Estimates, from a fitted model

Columns: ML-estimated linear expansion coefficient [ppm/K]; ML-estimated Debye temperature θ_D [kelvins]; ML-estimated enthalpy of formation ΔH_f [eV/atom]; ML-estimated atomic volume [Å³]; ML-estimated bulk modulus K [gigapascals]
Zn0.98Ir0.02 is 26.0 335 -0.08 14.96 79
Si₁.₀₃₆Ni₀.₉₁₆Br₀.₀₄₅₁Cl₀.₀₀₀₉ is 12.0 494 -0.45 12.45 161
Co₀.₉₂Zn₀.₀₈O is 12.7 494 -1.32 9.77 177